Surrogate-model predictions

Compound; Symmetry; System; Functional; Remark; Result
In0.5Ga0.5As, with In and Ga in alternate (001) planes (the real alloy is mostly random); -; interstitially diffusing W in charge state +1; estimated HSE06; -; kinetic barrier to long-range diffusion 0.94 eV
hexagonal BN; -; Si atom occupying a B site next to a Zr_B substitution; ML-predicted HSE06; -; binding energy (Fermi level at the conduction band's bottom) 0.81 eV
bixbyite In2O3; -; nearest-neighbour configuration of La on the In sublattice and substitutional Mg on the In site; ML-estimated HSE06; -; binding energy (positive if they attract) (La_In(0) + Mg_In(-1) → La_In–Mg_In(-1)) 0.09 eV
anatase (TiO2); -; fluorine interstitial paired with an extra, interstitial iron atom; ML-predicted HSE06; shallow levels aren't counted; ε(+2/+1) referenced to the valence band edge 1.72 eV
m-HfO2; -; Y substituting for Hf paired with an extra, interstitial O atom; surrogate HSE06; shallow levels aren't counted; transition level above valence band (+2/+1) 0.24 eV
silicon; -; hydrogen interstitial beside substitutional chlorine on the silicon sublattice; ML-estimated HSE06; shallow levels aren't counted; transition level for +1/0 relative to the VBM 0.8 eV
β-Si3N4; -; Sn replacing a Si atom beside Ag replacing a Si atom; ML-estimated HSE06; shallow levels aren't counted; -2/-3 ionization level above the VBM 3.02 eV
zinc-blende ZnSe; -; Ni in place of one Zn atom next to Zn substituting for Se; ML-estimated HSE06; -; binding energy (positive if they attract) (Ni_Zn(0) + Zn_Se(+4) → Ni_Zn–Zn_Se(+4)) 0.71 eV
monoclinic ZrO2; -; N on O's site next to interstitial C; ML-HSE06; -; binding energy at E_F = the host's own trapped hole's level -3.38 eV
Cu2O; Pn-3m; vacancy left by a missing Cu atom directly beside an interstitial F atom; ML-estimated HSE06; shallow levels aren't counted; +1/0 level relative to the VBM 0.01 eV
wurtzite GaN; P63mc; F_i interstitial beside carbon at a gallium site; ML-HSE06; -; binding energy (positive if they attract) (Fermi level at the conduction band's bottom) 1.48 eV
β-Ga2O3; -; N on the O sublattice in the first coordination shell of one Cd atom in place of a host Ga atom; ML-HSE06; shallow levels aren't counted; +5/+4 level, VBM-referenced 0.23 eV